A fitted model's guesses:

| compound | symmetry | system | theory | result |
|---|---|---|---|---|
| monoclinic strontium calcium bismuth oxide SrCaBi4O8 | Cc, #9 | at 300 K | ML-r2SCAN | isotope-pure lattice thermal conductivity (LTC) 1.18 W/m·K |
| cubic lutetium yttrium carbide Lu2Y2C3 | I2_13, #199 | - | ML-r2SCAN | κ_L (avg., isotopically pure, 300 K, r2SCAN-BTE) 2.91 W/m·K |
| tetragonal Zn4O3Se | I-42m, #121 | at 300 K | ML-r2SCAN | isotope-pure lattice thermal conductivity (LTC) 17.6 W/m·K |
| orthorhombic scandium vanadium nickel fluoride ScV3Ni4F24 | P2_12_12, #18 | at 300 K | ML-r²SCAN+U | isotope-pure lattice thermal conductivity (LTC) 2.08 W/m·K |